# A fitted model's guesses for possibly hypothetical materials

rhombohedral Ba$_{10}$La$_{5}$Rh$_{12}$Au$_{3}$ [R-3m, #166] by ML-r²SCAN → second-order elastic constant C$_{13}$ 36 GPa
triclinic Hg$_{15}$F$_{28}$ [P1, #1] by ML-r2SCAN+U → second-order elastic constant C$_{13}$ 59 GPa
LaMg2Al9 [R-3m] by ML-r²SCAN → second-order elastic constant C$_{13}$ 53 GPa
monoclinic Ti$_{2}$Nb$_{5}$O$_{16}$ [P2/c, #13] by ML-r2SCAN+U → second-order elastic constant C$_{13}$ 115 GPa
triclinic Pb$_{2}$Si$_{15}$O$_{32}$ [P1, #1] by ML-r²SCAN → second-order elastic constant C$_{13}$ 18 GPa
hexagonal TiZr$_{6}$Sn$_{6}$ [P6/mmm, #191] by ML-r²SCAN → second-order elastic constant C$_{13}$ 53 GPa
Sc6Pd5In [Immm] by ML-r²SCAN → second-order elastic constant C$_{13}$ 85 GPa
monoclinic ScNb$_{3}$Ti$_{2}$As$_{6}$ [C2/m, #12] by ML-r²SCAN → second-order elastic constant C$_{13}$ 97 GPa
monoclinic BaCr(AsO$_{4}$)$_{2}$ [C2/m, #12] by ML-r2SCAN+U → second-order elastic constant C$_{13}$ 32 GPa
tetragonal Sc$_{5}$Ni$_{4}$In [P4/mmm, #123] by ML-r²SCAN → second-order elastic constant C$_{13}$ 77 GPa
orthorhombic Rh$_{5}$Pt [Cmmm, #65] by ML-r²SCAN → second-order elastic constant C$_{13}$ 199 GPa
monoclinic Sc$_{4}$CuSe$_{7}$ [Cm, #8] by ML-r2SCAN+rVV10 → second-order elastic constant C$_{13}$ 42 GPa
monoclinic Sr$_{5}$Ca$_{5}$FePt$_{2}$ [Pc, #7] by ML-r²SCAN → second-order elastic constant C$_{13}$ 15 GPa
hexagonal CaY$_{2}$Zn$_{6}$ [P6/mmm, #191] by ML-r²SCAN → second-order elastic constant C$_{13}$ 43 GPa
tetragonal Zr$_{5}$Nb$_{3}$BSb$_{3}$As [P-4, #81] by ML-r²SCAN → second-order elastic constant C$_{13}$ 90 GPa
tetragonal SrMgAu$_{2}$Sn [I-4m2, #119] by ML-r²SCAN → second-order elastic constant C$_{13}$ 56 GPa
orthorhombic MgRh$_{6}$Ga$_{5}$ [Immm, #71] by ML-r²SCAN → second-order elastic constant C$_{13}$ 133 GPa
monoclinic Cs$_{2}$La$_{2}$Lu$_{2}$Te$_{4}$O$_{19}$ [P2/c, #13] by ML-r²SCAN → second-order elastic constant C$_{13}$ 51 GPa
triclinic Ca$_{4}$SbAsO [P-1, #2] by ML-r²SCAN → second-order elastic constant C$_{13}$ 27 GPa
orthorhombic strontium lutetium oxide [Cmcm, #63] by ML-r²SCAN → second-order elastic constant C$_{13}$ 79 GPa
orthorhombic SrCuF$_{5}$ [Immm, #71] by ML-r²SCAN → second-order elastic constant C$_{13}$ 35 GPa
triclinic Mg$_{4}$TaNbV$_{2}$O$_{12}$ [P-1, #2] by ML-r2SCAN+U → second-order elastic constant C$_{13}$ 125 GPa
hexagonal Ba$_{3}$CrN$_{3}$ [P6$_{3}$/m, #176] by ML-r²SCAN → second-order elastic constant C$_{13}$ 23 GPa
Ta8Be3Cr4Ga2S [P4/mcc] by ML-r²SCAN → second-order elastic constant C$_{13}$ 110 GPa
orthorhombic Mn$_{2}$C [Pbcn, #60] by ML-r²SCAN → second-order elastic constant C$_{13}$ 96 GPa
tetragonal CaTi$_{3}$In$_{2}$ [P4/mmm, #123] by ML-r²SCAN → second-order elastic constant C$_{13}$ 52 GPa
tetragonal TeNb$_{4}$Se$_{8}$ [P4/n, #85] by ML-r²SCAN → second-order elastic constant C$_{13}$ 19 GPa
tetragonal Y$_{2}$Ra$_{2}$Pb$_{2}$N [I4/mmm, #139] by ML-r²SCAN → second-order elastic constant C$_{13}$ 18 GPa
tetragonal LaYMg$_{16}$Pd$_{8}$ [I4/mmm, #139] by ML-r²SCAN → second-order elastic constant C$_{13}$ 49 GPa
trigonal La$_{3}$Ta$_{2}$Ni$_{4}$B$_{12}$Rh$_{2}$ [P3m1, #156] by ML-r²SCAN → second-order elastic constant C$_{13}$ 108 GPa
Cs2NaCoF6 [Immm] by ML-r2SCAN+U → second-order elastic constant C$_{13}$ 27 GPa
spinel ZnFeCrO$_{4}$ [Imma, #74] by ML-r2SCAN+U → second-order elastic constant C$_{13}$ 149 GPa